ML-r²SCAN + spin-orbit coupling gives NaCaNbO4 (Cmcm) a r2SCAN+SOC band gap of 4.66 eV.